Output of a DFT surrogate:

Calculations on orthorhombic InCaBr3Cl2 (Ima2, No. 46) with ML-HSEsol yield a predicted smallest valence-to-conduction band separation at the same k-point of 3.83 eV.
With ML-r2SCAN+rVV10 with HSE06 band edges, we obtain for CoF2(100) [P4_2/mnm] on MoSe2(0001) [P6_3/mmc], coincidence cell 2 a conduction band offset of CoF2 with respect to MoSe2 of 1.08 eV.
With ML-r2SCAN+rVV10 and r2SCAN, we obtain for NaLa3Mg2In3GaSe10 (I-42m) an effective longitudinal optical phonon frequency of 18.6 meV.
Calculations on monoclinic Cu7Ag (C2/m, No. 12) with ML-r²SCAN yield a largest atomic magnetic moment of 0.245 μ_B.